Estimates for ideal, clean interfaces

the interface between Rh(001) and TiC(110) was studied in ML-predicted r2SCAN+rVV10 (remark: this method has passed no lab check, and failed one on pairs that react), where its interfacial cleavage energy equals 5.4 J/m2.

a trigonal Ti$_{3}$O(0001)/NaCl-type HgPo(100) junction was studied in ML-predicted r2SCAN+rVV10, where its work of separation (WoS) equals 3 J/m2.

Within ML-predicted r2SCAN+rVV10, Im-3m Ta(110) on P-1 Mg2V2O7(001) (remark: this method failed a lab check: work of separation) is found to have a work of separation (WoS) of 2.4 J/m2.

a cubic CdSe(110)/hexagonal CrSi$_{2}$(10$\bar{1}$0) junction was studied in ML-predicted r2SCAN+rVV10, where its work of separation (WoS) equals 1.6 J/m2.

a hexagonal Nb$_{3}$S$_{4}$(10$\bar{1}$0)/cubic SiC$_{2}$N$_{4}$(110) junction was studied in ML-predicted r2SCAN+rVV10 (remark: this method failed a lab check: work of separation), where its work of separation (WoS) equals 0.9 J/m2.

a cubic HoTl(110)/rhombohedral perovskite LaCuO$_{3}$(10$\bar{1}$4) junction was studied in ML-predicted r2SCAN+rVV10, where its work of separation (WoS) equals 4.5 J/m2.

Zn(0001) on Mo2C(111) (ζ-Fe2N structure) was studied in ML-predicted r2SCAN+rVV10 (remark: this method has passed no lab check, and failed one on pairs that react), where its interfacial cleavage energy equals 2.6 J/m2.

Within ML-predicted r2SCAN+rVV10, P-6m2 NbN(10-11) on I4/mcm TlInTe2(110) (remark: this method failed a lab check: work of separation) is found to have a work of separation (WoS) of 2.2 J/m2.

a body-centered cubic Nb(100)/tetragonal TlInSe$_{2}$(110) junction was studied in ML-predicted r2SCAN+rVV10 (remark: this method failed a lab check: work of separation), where its work of separation (WoS) equals 2.7 J/m2.

a L12 Ni$_{3}$Si(110)/trigonal CaMg$_{2}$N$_{2}$(10$\bar{1}$1) junction was studied in ML-predicted r2SCAN+rVV10 (remark: this method failed a lab check: work of separation), where its work of separation (WoS) equals 2.4 J/m2.

Within ML-predicted r2SCAN+rVV10, a rhombohedral LaAlO$_{3}$(10$\bar{1}$4)/cubic CuI(110) junction is found to have a work of separation (WoS) of 0.6 J/m2.

Within ML-predicted r2SCAN+rVV10, a rhombohedral MnTiO$_{3}$(01$\bar{1}$2)/orthorhombic CaSnO$_{3}$(100) junction is found to have a work of separation (WoS) of 1.7 J/m2.

Within ML-predicted r2SCAN+rVV10, an orthorhombic YGe$_{3}$(001)/bct In(101) junction is found to have a work of separation (WoS) of 1.2 J/m2.

Within ML-predicted r2SCAN+rVV10, a monoclinic NdS$_{2}$(010)/hexagonal YSF(10$\bar{1}$0) junction is found to have a work of separation (WoS) of 0.7 J/m2.

P63/mmc Zr2InN(10-10) on Im-3m Nb(110) was studied in ML-predicted r2SCAN+rVV10, where its work of separation (WoS) equals 2 J/m2.

a tetragonal Zr$_{3}$Te(100)/cubic NbC(100) junction was studied in ML-predicted r2SCAN+rVV10, where its work of separation (WoS) equals 2.3 J/m2.

Within ML-predicted r2SCAN+rVV10, an α-Ta(110)/L21 Co$_{2}$FeSi(100) junction is found to have a work of separation (WoS) of 5.2 J/m2.

Within ML-predicted r2SCAN+rVV10, Fd-3m ZrW2(100) on Fd-3m Fe3O4(100) is found to have a work of separation (WoS) of 3.2 J/m2.

Fm-3m Rh(111) on Pm-3m LaPd3(110) was studied in ML-predicted r2SCAN+rVV10, where its work of separation (WoS) equals 3.5 J/m2.

Fm-3m Pt(100) on C2/m Nb6C5(11-1) was studied in ML-predicted r2SCAN+rVV10, where its work of separation (WoS) equals 4.7 J/m2.

P42/mnm TaO2(100) on I4/mcm TiSb2(112) was studied in ML-predicted r2SCAN+rVV10, where its work of separation (WoS) equals 1.4 J/m2.

Within ML-predicted r2SCAN+rVV10, C2/m NbAs2(10-1) on R-3m Ti8C5(01-12) is found to have a work of separation (WoS) of 2.4 J/m2.

a cubic CoAl$_{2}$O$_{4}$(100)/3R-CuCrO$_{2}$(1$\bar{1}$02) junction was studied in ML-predicted r2SCAN+rVV10, where its work of separation (WoS) equals 2 J/m2.

an orthorhombic Ba$_{2}$ZnAs$_{2}$(010)/cubic SrZrO$_{3}$(100) junction was studied in ML-predicted r2SCAN+rVV10, where its work of separation (WoS) equals 0.8 J/m2.

Within ML-predicted r2SCAN+rVV10, a monoclinic Cu$_{2}$SiS$_{3}$(010)/M-LiTa$_{3}$O$_{8}$(110) junction is found to have a work of separation (WoS) of 0.7 J/m2.

Within ML-predicted r2SCAN+rVV10, a tetragonal MgF$_{2}$(110)/antifluorite Na$_{2}$O(110) junction is found to have a work of separation (WoS) of 0.6 J/m2.

Within ML-predicted r2SCAN+rVV10, a tetragonal Cr$_{5}$B$_{3}$(101)/cubic TiRu(110) junction is found to have a work of separation (WoS) of 5.1 J/m2.

Within ML-predicted r2SCAN+rVV10, a tetragonal BaCu$_{2}$O$_{2}$(001)/tetragonal Zn$_{3}$P$_{2}$(001) junction is found to have a work of separation (WoS) of 1.3 J/m2.

an orthorhombic Ni$_{2}$Si(001)/tetragonal TaO$_{2}$(100) junction was studied in ML-predicted r2SCAN+rVV10, where its work of separation (WoS) equals 2 J/m2.

Within ML-predicted r2SCAN+rVV10, a spinel Ag$_{2}$MoO$_{4}$(111)/hexagonal ZnO(0001)A junction is found to have a work of separation (WoS) of 1.2 J/m2.

Within ML-predicted r2SCAN+rVV10, the interface between RuAl(110) and NiGe(210) (remark: this method has passed no lab check, and failed one on pairs that react) is found to have an interfacial cleavage energy of 3.2 J/m2.

a rhombohedral Bi$_{3}$Se$_{4}$(0001)/cubic KCl(100) junction was studied in ML-predicted r2SCAN+rVV10 (remark: this method failed a lab check: work of separation), where its work of separation (WoS) equals 0.2 J/m2.